Machine-learning estimates, not calculations

Task: estimate the ML-estimated hybrid DFT (HSE06) result for C on La's site next to interstitial Cu in rhombohedral LaAlO3 in R-3c.
Answer: E_bind for neutral pair from neutral constituents (positive if bound) 4.29 eV

Q: What does ML-predicted hybrid DFT (HSE06) give for a pair made of an interstitial iron atom and a boron-for-indium substitution in bixbyite indium oxide in No. 206 (remark: shallow levels aren't counted)?
A: The (3+/2+) defect level below the bottom of the conduction band is 1.61 eV.